ML estimates for real and hypothetical materials (not first-principles results)

[ML-HSE06+SOC] In0.1875Al0.125Ga0.6875As/InxAl1−xAs (x = 0.4375) heterojunction on a (001) InP substrate (remark: this method failed a lab check): hole barrier from the first layer into the second = 0.34 eV
[an ML model of a learned potential] Si0.62Ta0.38O1.675N0.343 glass: density = 4.30 g/cm³
[ML-r2SCAN meta-GGA] rhombohedral V2Fe3Ga [R-3m]: plasma frequency = 3.01 eV
[ML-r2SCAN meta-GGA] monoclinic Ag3As2P4 [P2_1/c]: electronic permittivity = 13.2
[ML-r2SCAN+rVV10] (ZnO)0.667(B2O3)0.13(SiO2)0.203 glass (remark: a learned potential made the glass): formation energy = -2.14 eV/atom
[ML-r2SCAN+rVV10 with HSE06 band edges] tetragonal ordered AlSb0.5As0.5 [I-42d], Fe substituting for Al (FeAl) (remark: further charges may be stable): transition level above valence band (0/-1) = 0.81 eV
[ML-r2SCAN+rVV10 with HSE06 band edges] monolayer PbI2 on Mo(110) (remark: this method failed a lab check): electron barrier = 1.05 eV
[ML-r2SCAN+rVV10 with HSE06 band edges] monolayer ZrSe2 on Pt3Sn(111) (remark: this method failed a lab check): electron barrier = 0.33 eV
[ML-r2SCAN meta-GGA] hexagonal Sc5Pd9B7 [P-6]: shear modulus = 73 GPa
[ML-r2SCAN with HSE06 band edges] YIr2/H-terminated diamond (100) Schottky contact (remark: this method failed a lab check): electron barrier = 3.43 eV
[ML-r2SCAN meta-GGA] trigonal CaYNiTi [P-3m1]: estimated band gap = 0.00 eV
[ML-r2SCAN+rVV10] triclinic C13H13NO3S [P-1]: formation energy = -0.18 eV per atom
[ML-HSE06 hybrid DFT] Sr2HoF7 [P21/c] (remark: 4f levels left out): estimated band gap = 9.42 eV
[ML-r2SCAN meta-GGA] tetragonal VNi6Al [P4/mmm]: bulk modulus = 222 GPa
[ML-r2SCAN+rVV10 with HSE06 band edges] Fe (110)/CaZrO3 (001) (orthorhombic perovskite type) interface: electron barrier = 1.44 eV
[ML-HSE06 hybrid DFT] amorphous Sb46Al39Ti15 oxynitride with 21% N (remark: a learned potential made the glass): estimated gap with tail states = 3.05 eV
[ML-r2SCAN+rVV10 with HSE06 band edges] cubic LiBr (100)/B1 MgO (100) heterointerface: valence offset (film less substrate) = -0.34 eV
[ML-r2SCAN with HSE06 band edges] Nb3Sb on β-Ga2O3(-201) (remark: this method failed a lab check): electron barrier = -0.05 eV
[ML-HSE06 hybrid DFT] (010)-oriented triclinic C12H12CuClN8Pb surface [P-1], from the bulk band edges: ionization energy = 5.72 eV
[ML-r2SCAN meta-GGA] (Al2O3)0.285(SiO2)0.462(La2O3)0.223(Y2O3)0.031 glass (remark: a learned potential made the glass): estimated gap with tail states = 4.38 eV
[ML-HSE06+SOC] Al0.25Ga0.75As/InP on GaAs(001) (remark: this method failed a lab check): electron barrier from the first layer into the second = -0.34 eV
[ML-r2SCAN+rVV10 with HSE06 band edges] ML h-BN contacted by PtTe2 (remark: this method failed a lab check): electron barrier = 3.18 eV
[ML-HSE06 hybrid DFT] amorphous Ge6Ga9S34Te51 (remark: a learned potential made the glass): estimated gap without tail states = 1.44 eV
[ML-r2SCAN meta-GGA] tetragonal Sn [I4_1/amd], dilute limit of Sc doping: heat of solution from its element = -0.62 eV
[ML-DFT (PBEsol)] (2-1-14)-oriented trigonal AgIrVO6 surface [P-31c]: work function = 6.39 eV
[ML-r2SCAN meta-GGA] (001)-oriented tetragonal CaNb5In4 surface [P4/mmm]: work function = 2.67 eV
[ML-r2SCAN with HSE06's shift] amorphous Al74Zr26 oxide (remark: a learned potential made the glass; this method failed a lab check): estimated Tauc gap = 5.54 eV
[ML-r2SCAN+rVV10] P6/mmm SrAg5(10-10) on Pm-3m VTc(111) (remark: this method failed a lab check): work of separation = 2.84 J/m²
[ML-r2SCAN+rVV10] monolayer MoSSe (Se side down) on Ni(111): unrelaxed work of separation = 1.20 J/m²
[ML-r2SCAN with HSE06 band edges] Ca4HfN4 [P-1], Cr on Hf's site (remark: further charges may be stable): transition level above valence band (+1/0) = 1.49 eV
[ML-r2SCAN meta-GGA] (110)-oriented cubic Pa3Rh20B6 surface [Fm-3m]: surface energy = 2.28 J/m²
[ML-DFT (PBEsol)] monoclinic In9Ga4AgSn3Pd3 [C2/m]: phonon-limited resistivity at 300 K = 31.6 μΩ cm